Machine-learning estimates, not calculations

Fm-3m Pd(100) on P-4m2 HgCdTe2(100) [zincblende (110)] / ML-r2SCAN+rVV10 (remark: this method failed a lab check: work of separation) / work of separation W_sep: 2 J m⁻²